# ML estimates for known or invented materials

## orthorhombic Sn3Mg5Sr [Cmcm]
ML-DFT-r2SCAN results
density: 3.85 g/cm³

## hexagonal Al2RbCs2H9 [P63/mmc]
ML-DFT-r2SCAN results
density: 2.86 g/cm³

## rhombohedral V3Zn6Cr3Si3Ir2 [R-3]
ML-DFT-r2SCAN results
density: 8.24 g/cm³

## rhombohedral Pd3NiCaS8 [R-3m]
ML-DFT-r2SCAN results
density: 4.17 g/cm³

## rhombohedral Sn12GaZn6 [R-3]
ML-DFT-r2SCAN results
density: 6.73 g/cm³

## monoclinic TiSc4O8 [C2/m]
ML-DFT-HSE06 results
density: 3.78 g/cm³

## cubic Ta2V3C [P4132]
ML-DFT-r2SCAN results
density: 10.7 g/cm³

## tetragonal InRhRuSc [P-4m2]
ML-DFT-r2SCAN results
density: 9.3 g/cm³